# Machine-learning estimates

Within ML-HSE06, the (10-1) surface of Tl4Si2Te5Se (space group P21) (from the bulk band edges) is found to have an ionization potential of 4.8 eV. Within ML-r2SCAN+rVV10, the (100) surface of Na3BS3 (space group P21/c) (from the bulk band edges) is found to have an ionization potential of 4.7 eV. The (110) surface of CsReO4 (space group I41/a) (from the bulk band edges) was studied in ML-r2SCAN, where its ionization potential equals 7.9 eV. Within ML-HSE06, the (001) surface of AgMgGaTe3 (space group I-42d) (from the bulk band edges) is found to have an ionization potential of 6.0 eV. Within ML-HSE06, the (010) surface of ordered Cd0.5Zn0.5SiO3 (space group C2/c) (from the bulk band edges) is found to have an ionization potential of 8.3 eV. The (131) surface of aluminum phosphate (AlPO4) (space group Fmmm) (from the bulk band edges) was studied in ML-r2SCAN, where its ionization potential equals 8.5 eV. Within ML-r2SCAN+rVV10, the (101) surface of Sr2HfSe4 (space group Pbam) (from the bulk band edges) is found to have an ionization potential of 4.6 eV. The (0001) surface of SrMg2P2 (space group P-3m1) (from the bulk band edges) was studied in ML-r2SCAN, where its ionization potential equals 3.9 eV. The (100) surface of Ca4Mg(CN2)4F2 (space group P21/c) (from the bulk band edges) was studied in ML-HSE06, where its ionization potential equals 6.4 eV. Within ML-r2SCAN+U, the (010) surface of MoBr2F2 (space group Cmce) (from the bulk band edges) is found to have an ionization potential of 6.8 eV. Within ML-HSE06, the (010) surface of SrCu(PO4)F (space group P-1) (from the bulk band edges) is found to have an ionization potential of 7.5 eV. The (101) surface of AgAlI4 (space group Pnma) (from the bulk band edges) was studied in ML-r2SCAN+rVV10, where its ionization potential equals 6.4 eV. Within ML-r2SCAN+rVV10, the (10-12) surface of ordered BaSn2Te1.5S1.5 (space group P-3m1) (from the bulk band edges) is found to have an ionization potential of 4.0 eV. The (110) surface of BaGe2Se5 (space group P-1) (from the bulk band edges) was studied in ML-r2SCAN, where its ionization potential equals 5.6 eV. Within ML-r2SCAN+rVV10, the (314) surface of Ba6Hf5O16 (space group I4/mmm) (from the bulk band edges) is found to have an ionization potential of 4.6 eV. Within ML-HSE06, the (100) surface of U(Nb2S6)2 (space group I4_1/a) (from the bulk band edges) is found to have an ionization potential of 6.2 eV. Within ML-HSE06, the (110) surface of In2TeS2 (space group I4_1md) (from the bulk band edges) is found to have an ionization potential of 6.1 eV. Within ML-r2SCAN, the (001) surface of Cu[La(OH)4]Cl (space group P4/n) (from the bulk band edges) is found to have an ionization potential of 6.0 eV. Within ML-r2SCAN+rVV10, the (011) surface of P17H9Cl2NO3Ge (space group P-1) (from the bulk band edges) is found to have an ionization potential of 5.8 eV. Within ML-HSE06, the (201) surface of melilite-type Dy2Be2GeO7 (from the bulk band edges) (remark: 4f levels left out) is found to have an ionization potential of 7.6 eV. The (102) surface of CaMgSbF (space group P4/nmm) (from the bulk band edges) was studied in ML-r2SCAN, where its ionization potential equals 4.0 eV. The (001) surface of Ta2Se5 (space group C2/c) (from the bulk band edges) was studied in ML-r2SCAN, where its ionization potential equals 5.7 eV. Within ML-r2SCAN+rVV10, the (210) surface of SnZn4S5 (space group I-4) (from the bulk band edges) is found to have an ionization potential of 5.4 eV. The (122) surface of Lu3Mo3O13 (space group Pmm2) (from the bulk band edges) was studied in ML-r2SCAN, where its ionization potential equals 5.3 eV. The (101) surface of Y2CuO4 (space group I4/mmm) (from the bulk band edges) was studied in ML-r2SCAN, where its ionization potential equals 5.1 eV. Within ML-r2SCAN+U, the (100) surface of Ca2NiTa2O8 (space group C2/c) (from the bulk band edges) is found to have an ionization potential of 5.5 eV. Within ML-HSE06, the (20-1) surface of Dy2GeO5 (space group C2/c) (from the bulk band edges) (remark: 4f levels left out) is found to have an ionization potential of 7.7 eV. The (010) surface of Si2Se3 (space group C2/m) (from the bulk band edges) was studied in ML-HSE06, where its ionization potential equals 6.2 eV. Within ML-HSE06, the (11-2) surface of NiCr2S4 (space group C2/m) (from the bulk band edges) is found to have an ionization potential of 6.2 eV. Within ML-r2SCAN, the (013) surface of neodymium oxytungstate (Nd2WO6) (space group P2/c) (from the bulk band edges) (remark: 4f levels left out) is found to have an ionization potential of 6.8 eV. The (10-1) surface of Sr12In6PI3N12 (space group P2_1/c) (from the bulk band edges) was studied in ML-r2SCAN, where its ionization potential equals 3.3 eV. Within ML-HSE06, the (001) surface of Cd3PAt3 (space group Pm) (from the bulk band edges) is found to have an ionization potential of 5.8 eV.